At the ML-DFT-r2SCAN level, tetragonal CaGeN in #129 shows an elastic stiffness C33 of 260 GPa.

At the ML-DFT-r2SCAN level, orthorhombic Al3Sr3Zn2 in #63 shows an elastic stiffness C33 of 68 GPa.

At the ML-r²SCAN+rVV10 level, rhombohedral Au2BaSe4 in #160 shows an elastic stiffness C33 of 45 GPa.

According to ML-DFT-r2SCAN, SrYP12 in P4/mmm has an elastic stiffness C33 of 96 GPa.

According to ML-DFT-r2SCAN, YHfAg4 in C2/m has an elastic stiffness C33 of 171 GPa.

At the ML-DFT-r2SCAN level, orthorhombic Au4Ir2Mg3Pd4Pt9Sc in #38 shows an elastic stiffness C33 of 269 GPa.

According to ML-DFT-r2SCAN, Sc4Co3Mn in P4/mmm has an elastic stiffness C33 of 150 GPa.

At the ML-DFT-r2SCAN level, Al3ZnN8 in Pmma shows an elastic stiffness C33 of 240 GPa.

At the ML-DFT-r2SCAN level, orthorhombic AgNb2 in #69 shows an elastic stiffness C33 of 228 GPa.

According to ML-DFT-r2SCAN, hexagonal BeCa2F2Si in #194 has an elastic stiffness C33 of 106 GPa.

According to ML-r²SCAN+rVV10, trigonal Ag2NaS4Sb in #154 has an elastic stiffness C33 of 56 GPa.

At the ML-DFT-r2SCAN level, rhombohedral sodium niobate (NaNbO3) in #161 shows an elastic stiffness C33 of 185 GPa.

At the ML-DFT-r2SCAN level, orthorhombic PdSr3 in #62 shows an elastic stiffness C33 of 33 GPa.

At the ML-DFT-r2SCAN level, Ca5Hf7Ni7Hg5 in P1 shows an elastic stiffness C33 of 121 GPa.

According to ML-DFT-r2SCAN, rhombohedral Al7Ba3Mg2 in #166 has an elastic stiffness C33 of 93 GPa.

According to ML-DFT-r2SCAN, orthorhombic B8Fe3V3 in #25 has an elastic stiffness C33 of 533 GPa.

At the ML-DFT-r2SCAN level, monoclinic Co4Cu4GeSi7Zr4 in #6 shows an elastic stiffness C33 of 277 GPa.

According to ML-DFT-r2SCAN, orthorhombic AuCaZn in #62 has an elastic stiffness C33 of 92 GPa.

At the ML-DFT-r2SCAN level, orthorhombic Ga5LaNi2 in #71 shows an elastic stiffness C33 of 170 GPa.

At the ML-DFT-r2SCAN level, monoclinic B4CoCr2Ti4Y2 in #12 shows an elastic stiffness C33 of 224 GPa.

At the ML-DFT-r2SCAN level, orthorhombic Cu3RbS2 in #59 shows an elastic stiffness C33 of 45 GPa.

According to ML-r²SCAN+U+rVV10, monoclinic Au2F8Mn in #12 has an elastic stiffness C33 of 74 GPa.

According to ML-DFT-r2SCAN, hexagonal F3PdPt2Y3 in #189 has an elastic stiffness C33 of 160 GPa.

At the ML-r²SCAN+U level, triclinic Mg4O12SnTaZr2 in #2 shows an elastic stiffness C33 of 264 GPa.